Machine-learning estimates, not calculations

ML-estimated r2SCAN+rVV10 gives NbN(001) with a V(110) overlayer (remark: this method has passed no lab check, and failed one on pairs that react) a reversible work per unit area to separate the interface into two free surfaces of 3.7 J/m².

ML-estimated r2SCAN+rVV10 gives rhombohedral Zr₃O(101̄1) with a tetragonal Sn(100) overlayer a work per unit area to separate the interface into two free surfaces of 2.55 J/m².

ML-estimated r2SCAN+rVV10 gives hexagonal Co(0001) with a B2 HoMg(100) overlayer a work per unit area to separate the interface into two free surfaces of 3.26 J/m².

ML-estimated r2SCAN+rVV10 predicts that orthorhombic KAuO₂(001) with a monoclinic HfS₃(001) overlayer has a work per unit area to separate the interface into two free surfaces of 0.26 J/m².